LaGa13 (Fm-3c) by ML-r2SCAN meta-GGA (remark: probably metallic, and in good metals electrons carry most of the heat) -> minimum lattice thermal conductivity 0.631 W/m·K